Machine-learning estimates, not calculations

Task: estimate the ML-predicted DFT-HSE06 result for the Cr_i–Na_Sr complex in tetragonal STO.
Answer: association energy (neutral defects, positive means attraction) 3.13 eV

Task: estimate the surrogate DFT-r2SCAN result for S migration by the interstitial mechanism in ZnSe (space group F-43m) (zinc-blende, charge 0).
Answer: migration barrier 0.67 eV

Q: What does ML-estimated DFT-HSE06 give for the Y_Sc–Si_O complex in cubic scandia (remark: shallow levels aren't counted)?
A: The trap level Et − Ev (+4/+6) is 2.08 eV.

Task: estimate the ML-predicted DFT-HSE06 result for C on Ge's site next to Cd on Ge's site in diamond-cubic Ge (space group Fd-3m).
Answer: association energy (neutral defects, positive means attraction) 0.63 eV

Q: What does estimated DFT-HSE06 give for B on Si's site next to interstitial Fe in 4H-SiC (space group P63mc) (remark: shallow levels aren't counted)?
A: The trap level Et − Ev (−1/0) is 3 eV.

Q: What does ML-DFT-HSE06 give for the Cr_i–Zr_Ga complex in gallium phosphide?
A: The association energy ((Zr_Ga-Cr_i)× formed from Zr_Ga× + Cr_i×, positive means attraction) is 0.75 eV.

Task: estimate the ML-predicted DFT-HSE06 result for C on Hf's site next to Mo on Hf's site in HfO2 (space group Pca21).
Answer: association energy ((C_Hf-Mo_Hf)′′ formed from C_Hf′′ + Mo_Hf×, positive means attraction) 0.74 eV

Q: What does ML-DFT-HSE06 give for the Nb_Zr–Mg_Zr complex in monoclinic zirconium dioxide (space group P21/c, monoclinic)?
A: The association energy ((Mg_Zr-Nb_Zr)′′ formed from Mg_Zr′′ + Nb_Zr×, positive means attraction) is 0.11 eV.

Q: What does surrogate DFT-HSE06 give for the V_Ge–Nb_Ge complex in zincblende SiGe (compositionally ordered alloy) (remark: shallow levels aren't counted)?
A: The trap level Et − Ev (0/+1) is 0.13 eV.

Task: estimate the estimated DFT-HSE06 result for the Na_Ga–Be_Ga complex in gallium arsenide.
Answer: association energy ((Be_Ga-Na_Ga)′′ formed from Be_Ga′ + Na_Ga′, positive means attraction) -0.01 eV

Q: What does estimated DFT-HSE06 give for the Ta_Si–P_N complex in beta-silicon nitride?
A: The association energy ((P_N-Ta_Si)× formed from P_N× + Ta_Si×, positive means attraction) is 0.46 eV.

Q: What does ML-DFT-HSE06 give for the N_i–Sn_Mo complex in 2H-molybdenum disulphide?
A: The association energy ((Sn_Mo-N_i)′ formed from Sn_Mo′ + N_i×, positive means attraction) is 1.14 eV.